Estimates for ideal, clean interfaces

Crystal & Functional & Remark & Work of separation [J/m²] \\
\hline
LiNbO3 (11−20) covered by Sr (111) & surrogate r2SCAN+rVV10 & this method failed a lab check: a work of adhesion's change between two substrates & 1.51 \\
P4/nmm Ta2Se(001) on P63/mmc Zn(10-10) & surrogate r2SCAN+rVV10 & - & 0.63 \\